Properties predicted by machine learning (not simulated directly).

| Formula | Space group | Method | Result |
|---|---|---|---|
| Lu$_3$RbO$_4$At$_2$ | #38 | ML-r2SCAN meta-GGA | energy spacing of the two uppermost valence bands 0.194 eV |
| intermetallic Mn$_{11}$Pt$_{21}$ | #123 | ML-r2SCAN meta-GGA | absolute spin polarisation at the Fermi level 0.7 % |